Within ML-r2SCAN+rVV10, As8 Ba3 Ce3 Sr1 Th1 [No. 166] (temperature: 300) is found to have a lattice contribution to the thermal conductivity at 300 K (directional average, single isotope per element, r2SCAN + BTE) of 5.4 W/mK. Al$_{0.6}$Ba$_{0.4}$O$_{1.3}$ in contact with GaN was studied in ML-r2SCAN with hybrid band edges (remark: a learned potential made the glass; this method failed a lab check), where its conduction-band offset ΔE$_{c}$ (insulator minus the semiconductor) equals 2.01 eV. Within ML-r2SCAN with hybrid band edges, P$_{0.5}$Si$_{0.5}$O$_{1.64}$N$_{0.41}$ in contact with GaN (remark: a learned potential made the glass; this method failed a lab check) is found to have a conduction-band offset ΔE$_{c}$ (insulator minus the semiconductor) of 4.09 eV. amorphous In$_{2}$O$_{3}$-doped GeO$_{2}$ (24.2 mol% In$_{2}$O$_{3}$) was studied in ML-r2SCAN meta-GGA (remark: a learned potential made the glass), where its ε$_{s}$ equals 10.8.